Estimates for ideal, clean interfaces

1. Co2Al9(001) (P21/c) grown on LaS(100) (Fm-3m): ML-r2SCAN+rVV10 work of separation 1.55 J/m2
2. In(110) (I4/mmm) grown on BaAl2Te4(100) (P4/nbm): ML-r2SCAN+rVV10 (remark: this method failed a lab check: work of separation) work of separation 0.28 J/m2
3. P42/mnm ZnF2(100) on P21/c LaVO4(010): ML-r2SCAN+rVV10 work of separation 0.77 J/m2
4. TiRe(110) (Pm-3m) grown on Cu2CdSiTe4(110) (I-42m): ML-r2SCAN+rVV10 (remark: this method failed a lab check: work of separation) work of separation 2.29 J/m2
5. Ru2Si(010) (Pnma) grown on TaON(100) (P21/c): ML-r2SCAN+rVV10 (remark: this method failed a lab check: work of separation) work of separation 1.52 J/m2
6. CsPbF3(100) (Pm-3m) grown on GeSe(100) (Pnma): ML-r2SCAN+rVV10 work of separation 0.34 J/m2
7. Nb(100) (Im-3m) grown on WO3(001) (P4/nmm): ML-r2SCAN+rVV10 (remark: this method failed a lab check: work of separation) work of separation 2.16 J/m2
8. Pnma SrZnO2(100) on F-43m CdTe(110): ML-r2SCAN+rVV10 work of separation 0.49 J/m2